the amorphous Sc$_{0.7}$Sn$_{0.3}$O$_{1.65}$/monolayer WS$_{2}$ interface was studied in ML-r²SCAN with hybrid band edges (remark: a learned potential made the glass; this method failed a lab check), where its electron barrier equals 1.02 eV.